Estimates for ideal, clean interfaces

Fm-3m HfC(100)/Fd-3m MgSc2S4(100) by surrogate r2SCAN+rVV10 (remark: this method failed a lab check: work of separation) => work of separation 0.8 J/m²
I-42m V3S(110)/I-42d CuInSe2(110) by surrogate r2SCAN+rVV10 (remark: this method failed a lab check: work of separation) => work of separation 1.5 J/m²
Pm-3n Mo3Si(110)/P21/m HfS3(001) by surrogate r2SCAN+rVV10 (remark: this method failed a lab check: work of separation) => work of separation 2.9 J/m²
P4/nmm BiOI(001)/P21/c As2S3(010) by surrogate r2SCAN+rVV10 => work of separation 0.2 J/m²
Fm-3m Li2Se(110)/Pnnm RuSb2(010) by surrogate r2SCAN+rVV10 => work of separation 0.7 J/m²
Fm-3m PrN(100)/P-3m1 MgCl2(0001) by surrogate r2SCAN+rVV10 => work of separation 0.2 J/m²
P4mm BaTiO3(110)/Fd-3m ZnAl2O4(110) by surrogate r2SCAN+rVV10 => work of separation 2.8 J/m²
P-421m BaSe3(100) on Fm-3m Cs2ZrCl6(110) by surrogate r2SCAN+rVV10 => work of separation 0.2 J/m²
Pm-3m LaPb3(100)/Pm-3m TmTl(100) by surrogate r2SCAN+rVV10 => work of separation 2.1 J/m²
Cmcm Nb2B3(111)/Cmcm TlI(001) by surrogate r2SCAN+rVV10 (remark: this method failed a lab check: work of separation) => work of separation 1 J/m²
P6/mmm HfB2(0001)/Fd-3m YRh2(100) by surrogate r2SCAN+rVV10 => work of separation 4.7 J/m²
Pbcn FeAl3Si2(110)/P63/mmc Lu(10-11) by surrogate r2SCAN+rVV10 => work of separation 3 J/m²
Fd-3m LaNi2(100) on Pm-3m TiTc(111) by surrogate r2SCAN+rVV10 => work of separation 3.5 J/m²
P63/mmc LiO(10-12)/I4/mmm Na4OI2(001) by surrogate r2SCAN+rVV10 => work of separation 0.8 J/m²
Pnma SrNbO3(010)/I4/mcm SrS2(112) by surrogate r2SCAN+rVV10 (remark: this method failed a lab check: work of separation) => work of separation 1.9 J/m²
P21 Te2O5(001)/Pm-3m K3AuO(110) by surrogate r2SCAN+rVV10 => work of separation 0.9 J/m²
P6/mmm YSi2(11-20)/Pmmn RuB2(110) by surrogate r2SCAN+rVV10 => work of separation 2.4 J/m²
I41md TaP(001)/P4132 Ta3Al2C(100) by surrogate r2SCAN+rVV10 => work of separation 4.7 J/m²
Pna21 CdP2(010) on P4/mbm KAlF4(001) by surrogate r2SCAN+rVV10 => work of separation 0.5 J/m²
Pm-3m CuAu3(110)/F-43m AlP(110) by surrogate r2SCAN+rVV10 (remark: this method failed a lab check: work of separation) => work of separation 1.9 J/m²
R-3m B13C2(01-12) on Pnma GdScO3(100) by surrogate r2SCAN+rVV10 (remark: this method failed a lab check: work of separation) => work of separation 2.8 J/m²
LaGaO3(120) with a Ni(111) overlayer by surrogate r2SCAN+rVV10 (remark: this method failed a lab check: a work of adhesion's change between two substrates) => work of separation 1.5 J/m²
P6/mmm VB2(10-12)/Pnma BiCuS2(001) by surrogate r2SCAN+rVV10 (remark: this method failed a lab check: work of separation) => work of separation 2.8 J/m²
Ccce AuSn4(010)/P21/m Ta2Se3(10-1) by surrogate r2SCAN+rVV10 => work of separation 0.5 J/m²
Pm-3m VIr3(100)/P6/mmm LaGa2(0001) by surrogate r2SCAN+rVV10 => work of separation 4.2 J/m²
P63/mmc MnBi(10-10)/P6/mmm VB2(10-11) by surrogate r2SCAN+rVV10 => work of separation 1.6 J/m²
ZnWO4(010) with an AgMg(110) overlayer by surrogate r2SCAN+rVV10 (remark: this method failed a lab check: a work of adhesion's change between two substrates) => work of separation 1 J/m²
P63/mmc Hf2S(0001) on C2/m NbSb2(10-1) by surrogate r2SCAN+rVV10 => work of separation 2.7 J/m²
P4/nmm LaOF(100) on Pca21 PtGeSe(010) by surrogate r2SCAN+rVV10 => work of separation 0.5 J/m²
Pmmn Cu3Al(001)/Pm-3n Nb3Pt(100) by surrogate r2SCAN+rVV10 => work of separation 3.8 J/m²
P4/mmm FePt(101)/P42/mnm MgF2(101) by surrogate r2SCAN+rVV10 (remark: this method failed a lab check: work of separation) => work of separation 1.1 J/m²
Pm-3m Ba3SnO(100)/I4/mmm HfH2(101) by surrogate r2SCAN+rVV10 => work of separation 1.2 J/m²